ML estimates for known or invented materials (not simulated directly)

an ML model of a dielectric-dependent hybrid+SOC run on PbHfO3/Ca0.5Pb0.5HfO3 on BaHf0.5Sn0.5O3(001) (remark: this method failed a lab check) finished: conduction-band offset (Ca0.5Pb0.5HfO3 minus PbHfO3) = 1.19 eV
an ML model of a dielectric-dependent hybrid+SOC run on interface of PbHf0.25Ti0.75O3 with KTa0.25Nb0.75O3 grown on SrTiO3(001) (remark: this method failed a lab check) finished: conduction-band offset (KTa0.25Nb0.75O3 minus PbHf0.25Ti0.75O3) = -0.44 eV
an ML model of a dielectric-dependent hybrid+SOC run on SrSnO3/SrGeO3 on SrZr0.25Hf0.75O3(001) (remark: this method failed a lab check) finished: conduction-band offset (SrGeO3 minus SrSnO3) = -1.38 eV
an ML model of a dielectric-dependent hybrid+SOC run on interface of LaAl0.5In0.5O3 with sodium tantalate grown on SrTiO3(001) (remark: this method failed a lab check) finished: conduction-band offset (NaTaO3 minus LaAl0.5In0.5O3) = -2.27 eV
an ML model of a dielectric-dependent hybrid+SOC run on interface of β-In0.25Ga1.75O3 with β-Al0.25In0.5Ga1.25O3 grown on β-Al1.5In0.25Ga0.25O3(010) (remark: this method failed a lab check) finished: conduction-band offset (β-Al0.25In0.5Ga1.25O3 minus β-In0.25Ga1.75O3) = -0.08 eV
an ML model of a dielectric-dependent hybrid+SOC run on interface of β-Al0.5Ga1.5O3 with β-AlIn0.5Ga0.5O3 grown on β-Ga2O3(010) (remark: this method failed a lab check) finished: conduction-band offset (β-AlIn0.5Ga0.5O3 minus β-Al0.5Ga1.5O3) = -0.44 eV
an ML model of a dielectric-dependent hybrid+SOC run on Ca0.5Pb0.5SnO3/LaAl0.5Lu0.5O3 on KSbO3(001) (remark: this method failed a lab check) finished: conduction-band offset (LaAl0.5Lu0.5O3 minus Ca0.5Pb0.5SnO3) = 2.51 eV
an ML model of a dielectric-dependent hybrid+SOC run on interface of BaZr0.25Hf0.75O3 with strontium germanate grown on PbZr0.5Hf0.5O3(001) (remark: this method failed a lab check) finished: conduction-band offset (SrGeO3 minus BaZr0.25Hf0.75O3) = -3.10 eV